Approximate values: calculated results with some random noise added.

For the La impurity in HCP Co at T = 500 K, the approximate DFT-r2SCAN free energy of grain boundary segregation is about -0.90 eV.
In approximate r2SCAN (Ansatz, on VASP's structure, k points: 3), the bulk-to-site segregation energy associated with the amorphous Ti0.50(Si,Ge)0.50 contact to Si0.5Ge0.5 with Ga replacing Ge in the film (wide sample 4, site 15, neighbouring atoms 5 Ti, 2 Ge and 2 Si) is -0.7 eV.
For the single-vacancy formation energy for diffusion of the Si_Nb-Vac_Nb complex in bcc niobium, the approximate DFT-r2SCAN value is about 2.83 eV.
The predicted (-2/-3) defect level above the top of the valence band for La on Hf's site next to a vacancy of O in monoclinic HfO2 (P21/c) (remark: at or just beyond a band edge in HSE06), using approximate PBE0, is 5.94 eV.
The energy of the highest-lying transition state in which the impurity atom moves obtained with approximate DFT-r2SCAN for Mn migration by the vacancy mechanism in Ti (P63/mmc, hcp, on Ti's site, paired with a vacancy of Ti) is about 0.84 eV.
